formula, symmetry, functional, electronic permittivity
lanthanum vanadium oxide (LaV3O9), P2_1/m, ML-HSE, 4.0